LaNi₃/O-terminated diamond (110) interface by ML-r2SCAN with HSE06 band edges (remark: this method failed a lab check) => electron Schottky barrier 3.49 eV
crystalline OsC/a-ZrO₂ gate stack by ML-r²SCAN (remark: a learned potential made the glass; this method failed a lab check) => effective metal work function 4.46 eV
Sr₃Fe₂WO₉ in #12 by ML-r2SCAN+U (remark: without LO-TO splitting) => highest phonon wavenumber at q = 0 (without LO–TO splitting) 857 1/cm
LaRh₂/cadmium telluride (110) interface by ML-r²SCAN => interfacial energy per unit area (γ_int) -0.15 J/m2
amorphous Te₅₉Mo₂₇Ge₁₄ by ML-r2SCAN+rVV10 (remark: a learned potential made the glass) => formation energy E_f -0.10 eV atom⁻¹
amorphous Si₀.₅₄Hf₀.₄₆O₁.₃₃N₀.₄₄ by ML-r2SCAN+rVV10 (remark: a learned potential made the glass) => dens. 5.85 g/cc
W3TeO12 in P1, neutral O vacancy, O-rich by ML-r²SCAN => formation energy 1.63 eV
crystalline tantalum carbide/a-Al₂O₃ gate stack by ML-r²SCAN (remark: a learned potential made the glass) => unrelaxed W_ad 1.45 J/m2